Estimated by a model fitted to DFT

Calculations on Si replacing an Al atom next to substitutional Sr on the Al sublattice in alpha-Al2O3 with ML-predicted HSE06 yield a pair binding energy for a Fermi level at the valence band's top of -0.23 eV.

With ML-HSE06, we obtain for C on Si's site next to Te on C's site in 4H-SiC a binding energy when E_F lies at mid-gap of 1.45 eV.